About these data: all values are estimated by a machine-learned model of the named method and are neither calculated nor measured. Some random noise has been added.

Evaluating the work of separation after relaxation for Rh (111) in contact with Ga<sub>2</sub>O<sub>3</sub> (100) (β-gallia type) across an interface containing 1.0e15 atoms/cm² of Si (remark: this method failed a lab check: a work of adhesion's change between two substrates) with estimated r2SCAN+rVV10 gives about 0.46 J/m^2.
In estimated DFT-r2SCAN, the interfacial dopant segregation energy associated with Cl at an interstitial site placed at the Nb-on-Ge (111) interface (remark: an idealized interface) is -3.4 eV.
Estimated r2SCAN+rVV10 predicts the separation energy per unit area (after relaxation, impurity kept on the side that minimizes the energy) for the Rh (111)-on-Al<sub>2</sub>O<sub>3</sub> (0001) (corundum type) interface carrying 1.0e15 atoms/cm² of Cl (remark: this method failed a lab check: a work of adhesion's change between two substrates) to be 0.7 J/m^2.
At the estimated DFT-HSE06 level, the pair binding energy (neutral defects, energy cost of separating the pair) for substitutional Ni neighboring substitutional B in diamond-cubic Ge (Fd-3m) is 0.0 eV.
The value we adopt for the estimated DFT-HSE06 complex binding energy (energy released on pairing) for neutral defects of vanadium on Ge's site next to interstitial S in zinc-blende SiGe (F-43m, an ordered alloy) is 2.3 eV.
Checked the estimated r2SCAN+rVV10 relaxed film-substrate work of separation for the interface between Cu (001) and W5Si3-type W<sub>5</sub>Si<sub>3</sub> (101) containing C at a coverage of 0.75 ML (remark: this method has passed no lab check, and failed one on pairs that react) and got 2.49 J/m^2.
In estimated DFT-r2SCAN, the bulk-to-interface segregation energy associated with an interstitial vanadium atom at the interface of Ge (110) with an overlayer of CaSi (CrB type) (remark: an idealized interface) is -1.21 eV.
[estimated DFT-r2SCAN] The solute segregation energy (energy with the dopant at its preferred interface site less that with it in the semiconductor) for an interface between GdSi<sub>2</sub> (ThSi2 type) and Ge (111) containing one Mg atom in place of a host Ge atom (remark: an idealized interface) is -1.4 eV.
Within estimated DFT-HSE06, the trapping energy (energy released when the neutral cluster binds one more neutral interstitial) for Au at an interstitial site trapped by a vacancy whose nearest neighbours include one C in diamond-cubic Ge (Fd-3m) comes to 4.8 eV.
The entry for the Au (001)/FeB-type TiSi (110) stack with 12.6 Cl atoms per square nanometre between the layers (remark: not checked against measurements) records the estimated DFT-r2SCAN relaxed separation work as 0.00 J/m^2.
The estimated DFT-HSE06 data give the binding energy (positive if they attract) (between neutral defects) for the Hf_Ti–Si_Sr pair in tetragonal SrTiO₃ as 1.1 eV.
Estimated DFT-HSE06 | a pair made of a vacant O site and a vanadium interstitial defect in monoclinic Ga2O3 | pair binding energy (positive if bound) for neutral pair from neutral constituents | about 2.4 eV
For reference, the estimated DFT-HSE06 pair binding energy for neutral pair from neutral constituents (positive if bound) for vanadium on Ce's site next to interstitial Pd in ceria (CeO2) (Fm-3m) is 2.34 eV.
The estimated DFT-HSE06 prediction for the vacancy-dopant cluster binding energy (amount by which the neutral cluster lies below all its isolated neutral parts) of the vacancy-dopant cluster Mg2InV in α-germanium is 3.34 eV.
Estimated DFT-r2SCAN segregation energy (final minus initial energy as the dopant leaves the semiconductor interior for the best interface site) for the Na_i defect placed at the IrO<sub>2</sub>-on-Si (110) interface (remark: an idealized interface): -2.6 eV.
